A fitted model's guesses for real and hypothetical materials (not first-principles results)

1. ordered CaNa$_{0.5}$Li$_{0.5}$HF$_{2}$ in Pc, #7: ML-hybrid DFT (HSE06) predicted energy gap including spin-orbit interaction 6.3 eV
2. Ba$_{3}$Ga$_{2}$WO$_{9}$ in P-3m1, #164: ML-DFT (r2SCAN) ν 0.28
3. C15H6CuN7S in Pmn21: ML-r2SCAN+rVV10 shifted to the HSE06 gap refractive index extrapolated to infinite wavelength 2.1
4. Sr$_{15}$In$_{4}$Ga$_{6}$Ge$_{9}$Au$_{6}$ in P-3m1, #164: ML-DFT (r2SCAN) ρλ along the worst axis 200 ×10⁻¹⁶ Ω m²
5. BiHgCl in C2/m, #12: ML-r2SCAN+rVV10 electron density-of-states effective mass 0.4 m_0
6. C$_{8}$H$_{10}$CuN$_{8}$O$_{6}$ in P-1, #2: ML-r2SCAN with spin–orbit coupling spin-splitting parameter α of the conduction band 0.000 eV Å
7. CaZr$_{4}$TiCo$_{4}$PtSb$_{6}$ in P3m1, #156: ML-DFT (r2SCAN) cohesive energy E$_{c}$ 4.8 eV per atom
8. CuAlO$_{2}$ (10-10) (P6$_{3}$/mmc)/Cs$_{2}$HgO$_{2}$ (110) (I4/mmm) stack: ML-r2SCAN+rVV10 smallest cross-interface atomic separation 2.0 angstrom
9. Li$_{3}$LuCl$_{6}$ in C2, #5: ML-r2SCAN+rVV10 energy offset between the first and second valence bands 0.02 eV
10. LaY8Ag4 in I4/mmm: ML-DFT (r2SCAN) interband contribution to ε$_{2}$ at 1.25 eV 28
11. ScCoNi in P4122, neutral Co vacancy: ML-DFT (r2SCAN) change in total cell magnetization due to one vacancy -1.45 μB
12. Ni4Zn5 in I4/mmm: ML-DFT (r2SCAN) bulk modulus B 158 GPa
13. Pb3GeS4 in P4/mbm: ML-r2SCAN shifted to the HSE06 gap energy at which direct absorption first reaches 1 per micrometre 1.0 eV
14. LiLa$_{3}$GeS$_{7}$ in P6$_{3}$, #173: ML-DFT (r2SCAN) electron density-of-states effective mass 1.6 m_0
15. YRhSb$_{2}$ in Cmcm, #63: ML-DFT (r2SCAN) cohesive energy E$_{c}$ 4.5 eV per atom
16. Y$_{3}$ZrP$_{4}$ in P6/mmm, #191: ML-r2SCAN+rVV10 position of the lowest plasmon resonance 17 eV
17. Ba$_{2}$Au$_{2}$BiAs in P-6m2, #187: ML-r2SCAN+rVV10 smallest intraband plasma frequency 0.2 eV
18. Mg6Ti3SbAu2 in Cmmm: ML-DFT (r2SCAN) reflectivity at 450 nm 50 %
19. Ti$_{2}$FeB in P4/mmm, #123: ML-DFT (r2SCAN) absorption cross section per unit volume of a small sphere in water from 700 to 1350 nm 4.6 μm²/μm³
20. SrCu2Te2 in I41/amd: ML-r2SCAN+rVV10 and r2SCAN polaron-renormalised hole mass 0.7 m_0
21. Te2ClSi3 in P6/mmm: ML-r2SCAN+rVV10 calculated density 3.7 g/cm^3
22. Nb$_{3}$V$_{3}$Zn$_{2}$FeNi$_{2}$ in P3m1, #156: ML-DFT (r2SCAN) Young's modulus (Y) 196 GPa
23. P63/mmc Mo2GaC(0001) on P63/mmc Co(0001): ML-r2SCAN+rVV10 contact potential -0.4 eV
24. Na$_{3}$NbSe$_{4}$ in Pnma, #62: ML-r2SCAN+rVV10 and r2SCAN Frohlich coupling strength for holes 3.2